Surrogate-model predictions

P63/m Nb3Te4(10-10) on Pnma Ba3GeO(010); ML-estimated r2SCAN+rVV10 (remark: this method failed a lab check: work of separation); work of interfacial separation 1.02 J m⁻²
Fd-3m TiW(100) [bcc (100)] on P42/mnm TiO2(100); ML-estimated r2SCAN+rVV10 (remark: this method failed a lab check: work of separation); work of interfacial separation 2.49 J m⁻²
Fd-3m LuRh2(100) on I-4 ZnGa2S4(100); ML-estimated r2SCAN+rVV10 (remark: this method failed a lab check: work of separation); work of interfacial separation 2.14 J m⁻²
P63/mmc Ti2GaN(0001) on P6222 NbGe2(0001); ML-estimated r2SCAN+rVV10; work of interfacial separation 5.47 J m⁻²
titanium (0001)/rhodium silicide (110) interface; ML-estimated r2SCAN+rVV10 (remark: this method has passed no lab check, and failed one on pairs that react); work of separation (WoS) 4.28 J m⁻²
fluorite-type PtIn2 (110) deposited on hexagonal PtSn (10-11); ML-estimated r2SCAN+rVV10; work of interfacial separation 2.15 J m⁻²
Fm-3m LaMg3(111) on P-6m2 ZrTe(10-10); ML-estimated r2SCAN+rVV10; work of interfacial separation 1.32 J m⁻²
I41/amd Sn(110) on P6222 NbSi2(0001); ML-estimated r2SCAN+rVV10; work of interfacial separation 1.97 J m⁻²
anti-Ruddlesden–Popper Ca4Bi2O (001) deposited on CaFe2O4-type strontium yttrium oxide (001); ML-estimated r2SCAN+rVV10; work of interfacial separation 0.86 J m⁻²
rhombohedral RbTbSe2 (10-11) deposited on cubic rubidium selenide (110); ML-estimated r2SCAN+rVV10; work of interfacial separation 0.38 J m⁻²
tetragonal AlGaAs2 (100) [zincblende (110)] deposited on zinc-blende beryllium telluride (110); ML-estimated r2SCAN+rVV10; work of interfacial separation 1.55 J m⁻²
rhombohedral Pd20Te7 (11-20) deposited on monoclinic tantalum pentoxide (110); ML-estimated r2SCAN+rVV10 (remark: this method failed a lab check: work of separation); work of interfacial separation 0.88 J m⁻²
orthorhombic zinc orthostannate (101) [spinel (111)] deposited on hexagonal aluminum nitride (0001)B; ML-estimated r2SCAN+rVV10; work of interfacial separation 3.1 J m⁻²
silver (111)/Sn-terminated strontium stannate (010) interface; ML-estimated r2SCAN+rVV10 (remark: this method failed a lab check: a work of adhesion's change between two substrates); work of separation (WoS) 1.19 J m⁻²
hexagonal cobalt (0001) deposited on tetragonal yttrium disilicide (001); ML-estimated r2SCAN+rVV10; work of interfacial separation 3.29 J m⁻²
fcc aluminum (100) deposited on tetragonal zinc silicon arsenide (110); ML-estimated r2SCAN+rVV10 (remark: this method failed a lab check: work of separation); work of interfacial separation 1.15 J m⁻²
CsCl-type NdZn (110) deposited on monoclinic CuAl (11-2); ML-estimated r2SCAN+rVV10; work of interfacial separation 2.55 J m⁻²
nickel (111)/gallium nitride (10−10) interface; ML-estimated r2SCAN+rVV10 (remark: this method failed its lab check); work of separation (WoS) 2.55 J m⁻²
rock-salt indium monotelluride (100) deposited on hexagonal niobium nitride (10-10); ML-estimated r2SCAN+rVV10; work of interfacial separation 0.63 J m⁻²
C15 HfMo2 (100) deposited on rhombohedral KDyS2 (10-14); ML-estimated r2SCAN+rVV10 (remark: this method failed a lab check: work of separation); work of interfacial separation 1.61 J m⁻²
trigonal gallium phosphate (10-12) deposited on rock-salt sodium hydride (100); ML-estimated r2SCAN+rVV10; work of interfacial separation 1.17 J m⁻²
P63/mmc Pt2Si3(0001) on P4/mmm MnGa(001); ML-estimated r2SCAN+rVV10; work of interfacial separation 3.48 J m⁻²
rhombohedral Ba2NF (10-14) deposited on monoclinic CaGa4O7 (110); ML-estimated r2SCAN+rVV10; work of interfacial separation 1.65 J m⁻²
spinel zinc chromite (111) deposited on hexagonal molybdenum ditelluride (0001); ML-estimated r2SCAN+rVV10; work of interfacial separation 0.37 J m⁻²
orthorhombic V3B4 (001) deposited on hexagonal LiPd (10-10); ML-estimated r2SCAN+rVV10; work of interfacial separation 3.65 J m⁻²
trigonal GST (0001) deposited on trigonal Li2CeP2 (0001); ML-estimated r2SCAN+rVV10; work of interfacial separation 0.43 J m⁻²
hexagonal Hf5Al3N (10-10) deposited on tetragonal lead titanate (210); ML-estimated r2SCAN+rVV10 (remark: this method failed a lab check: work of separation); work of interfacial separation 2.27 J m⁻²
tetragonal zirconium silicon selenide (001) deposited on tetragonal Sr4P2O (001); ML-estimated r2SCAN+rVV10 (remark: this method failed a lab check: work of separation); work of interfacial separation 0.56 J m⁻²
tetragonal copper zinc germanium sulfide (001) deposited on cubic barium fluoride (111); ML-estimated r2SCAN+rVV10; work of interfacial separation 0.41 J m⁻²
orthorhombic CaAg (001) deposited on fluorite thorium dioxide (111); ML-estimated r2SCAN+rVV10 (remark: this method failed a lab check: work of separation); work of interfacial separation 0.85 J m⁻²
tetragonal Sr4P2O (101) deposited on trigonal Ge2As2Te5 (0001); ML-estimated r2SCAN+rVV10; work of interfacial separation 0.7 J m⁻²
tetragonal Ta2Se (001) deposited on rhombohedral RbTmO2 (10-11); ML-estimated r2SCAN+rVV10 (remark: this method failed a lab check: work of separation); work of interfacial separation 0.29 J m⁻²